Approximate values: calculated results with some random noise added.

Here the grain boundary segregation free energy for Hg in Au at 650 K is given by approximate r2SCAN meta-GGA as about -0.16 eV.
The approximate r2SCAN meta-GGA value of the grain boundary segregation free energy for O in Pt at 700 K is about -0.26 eV.
This section concerns Ga in the Mo matrix (T = 700 K), whose grain boundary segregation free energy in approximate r2SCAN meta-GGA is about -0.5 eV.
Using approximate r2SCAN meta-GGA, we find that the grain boundary segregation free energy for La in Ni at 900 K is about -2.19 eV.
For Sr in Ag at 800 K, the grain boundary segregation free energy expected from approximate r2SCAN meta-GGA is about -1.21 eV.
Note that the approximate r2SCAN meta-GGA grain boundary segregation free energy for Re in Ni at 450 K is -0.05 eV.
Using approximate r2SCAN meta-GGA, we find that the grain boundary segregation free energy for Bi in Rh at 450 K is -0.90 eV.
For Tl in the Ti matrix (T = 600 K), we find the approximate r2SCAN meta-GGA grain boundary segregation free energy to be -0.5 eV.
The short answer is that the approximate r2SCAN meta-GGA grain boundary segregation free energy for Co in the Mo matrix (T = 700 K) is -1.0 eV.
For Al in the Ru matrix (T = 600 K), we find the approximate r2SCAN meta-GGA grain boundary segregation free energy to be -0.50 eV.
Using approximate r2SCAN meta-GGA, we find that the grain boundary segregation free energy for Sr in Co at 400 K is about -2.83 eV.
Here the grain boundary segregation free energy for O in the Mo matrix (T = 900 K) is given by approximate r2SCAN meta-GGA as about -2.80 eV.
For the grain boundary segregation free energy of S in the Ru matrix (T = 650 K), approximate r2SCAN meta-GGA yields about -1.68 eV.
